Estimated by a model fitted to DFT

Q: What does ML-predicted HSE06 give for a complex of a chlorine interstitial and a potassium atom at an interstitial site in 4H-SiC (P63mc)?
A: The binding energy of the neutral pair is 2.37 eV.

Q: What does ML-predicted HSE06 give for a nearest-neighbor pair of Sr replacing a Hf atom and S replacing an O atom in HfO2 (Pca21)?
A: The binding energy, neutral complex from neutral partners is 3.01 eV.